# Predictions of a model fitted to DFT (not calculations)

We ran ML-HSE06 with spin–orbit coupling on Al0.5Ga0.5As/In0.1875Al0.75Ga0.0625As0.625Sb0.375 on InP(001) (remark: this method failed a lab check) and found that its electron barrier from the first layer into the second is 0.27 eV.

When the junction between InAs0.9375Sb0.0625 and In0.4375Ga0.5625Sb, (001) orientation, at the in-plane lattice constant of InP is calculated with ML-HSE06 with spin–orbit coupling (remark: this method failed a lab check), the electron barrier from the first layer into the second is 0.81 eV.

When the junction between Al0.4375Ga0.5625As0.0625Sb0.9375 and In0.875Al0.125As0.625Sb0.375, (001) orientation, at the in-plane lattice constant of InP is calculated with ML-HSE06 with spin–orbit coupling (remark: this method failed a lab check), the electron barrier from the first layer into the second is -0.79 eV.

When the junction between In0.75Ga0.25As and AlAs0.0625Sb0.9375, (001) orientation, at the in-plane lattice constant of GaAs0.3125Sb0.6875 is calculated with ML-HSE06 with spin–orbit coupling (remark: this method failed a lab check), the electron barrier from the first layer into the second is 1.15 eV.

We ran ML-HSE06 with spin–orbit coupling on Al0.125Ga0.875As/Zn0.25Mg0.75S on GaP0.375Sb0.625(001) (remark: this method failed a lab check) and found that its electron barrier from the first layer into the second is 0.56 eV.

We ran ML-HSE06 with spin–orbit coupling on the junction between AlAs0.9375Sb0.0625 and Ge, (001) orientation, at the in-plane lattice constant of In0.125Al0.875As (remark: this method failed a lab check) and found that its electron barrier from the first layer into the second is -0.13 eV.

When GaAs0.875Sb0.125/AlAs0.875P0.125 on GaSb(001) is calculated with ML-HSE06 with spin–orbit coupling (remark: this method failed a lab check), the electron barrier from the first layer into the second is 0.52 eV.

We ran ML-HSE06 with spin–orbit coupling on the junction between InP0.9375Sb0.0625 and Al0.25Ga0.75P0.1875Sb0.8125, (001) orientation, at the in-plane lattice constant of In0.8125Ga0.1875As (remark: this method failed a lab check) and found that its electron barrier from the first layer into the second is 0.65 eV.

We ran ML-HSE06 with spin–orbit coupling on the junction between Al0.5625Ga0.4375As and AlAs0.5625Sb0.4375, (001) orientation, at the in-plane lattice constant of InP (remark: this method failed a lab check) and found that its electron barrier from the first layer into the second is 0.12 eV.

We ran ML-HSE06 with spin–orbit coupling on the junction between In0.25Ga0.75As0.8125Sb0.1875 and In0.3125Al0.6875As, (110) orientation, at the in-plane lattice constant of In0.5625Ga0.4375As (remark: this method failed a lab check) and found that its electron barrier from the first layer into the second is 0.61 eV.

When the junction between GaAs0.875P0.125 and In0.4375Ga0.5625P, (110) orientation, at the in-plane lattice constant of GaP is calculated with ML-HSE06 with spin–orbit coupling (remark: this method failed a lab check), the electron barrier from the first layer into the second is -0.08 eV.

When the junction between GaN and In0.25Al0.4375Ga0.3125N, (0001) orientation, at the in-plane lattice constant of Al0.375Ga0.625N is calculated with ML-HSE06 with spin–orbit coupling (remark: this method failed a lab check), the electron barrier from the first layer into the second is -0.25 eV.

We ran ML-HSE06 with spin–orbit coupling on the junction between Zn0.25Cd0.75Se and GaSb, (001) orientation, at the in-plane lattice constant of GaAs (remark: this method failed a lab check) and found that its electron barrier from the first layer into the second is 0.64 eV.

We ran ML-HSE06 with spin–orbit coupling on the junction between In0.75Al0.25As0.9375Sb0.0625 and In0.625Al0.125Ga0.25As0.0625P0.9375, (001) orientation, at the in-plane lattice constant of InAs (remark: this method failed a lab check) and found that its electron barrier from the first layer into the second is 0.28 eV.

We ran ML-HSE06 with spin–orbit coupling on Al0.3125Ga0.6875Sb/InAs0.0625P0.9375 on InP(001) (remark: this method failed a lab check) and found that its electron barrier from the first layer into the second is -0.63 eV.

When the junction between Hg0.4375Cd0.5625Se and GaSb, (110) orientation, at the in-plane lattice constant of GaSb is calculated with ML-HSE06 with spin–orbit coupling (remark: this method failed a lab check), the electron barrier from the first layer into the second is 1.03 eV.

When In0.375Ga0.625As/Si0.6875Ge0.3125 on Ge(001) is calculated with ML-HSE06 with spin–orbit coupling (remark: this method failed a lab check), the electron barrier from the first layer into the second is -0.12 eV.

When the junction between In0.25Al0.625Ga0.125As and In0.25Al0.75As0.75Sb0.25, (001) orientation, at the in-plane lattice constant of InP is calculated with ML-HSE06 with spin–orbit coupling (remark: this method failed a lab check), the electron barrier from the first layer into the second is 0.20 eV.

When the junction between In0.0625Al0.9375P and Al0.1875Ga0.8125As, (110) orientation, at the in-plane lattice constant of Ge is calculated with ML-HSE06 with spin–orbit coupling (remark: this method failed a lab check), the electron barrier from the first layer into the second is 0.26 eV.

We ran ML-HSE06 with spin–orbit coupling on the junction between AlSb and AlAs0.125Sb0.875, (001) orientation, at the in-plane lattice constant of GaSb (remark: this method failed a lab check) and found that its electron barrier from the first layer into the second is -0.04 eV.

When the junction between Al0.5Ga0.5N and InP, (0001) orientation, at the in-plane lattice constant of Al0.1875Ga0.8125N is calculated with ML-HSE06 with spin–orbit coupling (remark: this method failed a lab check), the electron barrier from the first layer into the second is -0.91 eV.

When the junction between MgS0.8125Te0.1875 and MgSe0.9375Te0.0625, (001) orientation, at the in-plane lattice constant of InP is calculated with ML-HSE06 with spin–orbit coupling (remark: this method failed a lab check), the electron barrier from the first layer into the second is -0.15 eV.

When the junction between Al0.6875Ga0.3125As and ZnSe0.875Te0.125, (110) orientation, at the in-plane lattice constant of GaAs is calculated with ML-HSE06 with spin–orbit coupling (remark: this method failed a lab check), the electron barrier from the first layer into the second is -0.26 eV.

We ran ML-HSE06 with spin–orbit coupling on the junction between MgS0.75Te0.25 and In0.6875Al0.3125As, (110) orientation, at the in-plane lattice constant of InP (remark: this method failed a lab check) and found that its electron barrier from the first layer into the second is -0.74 eV.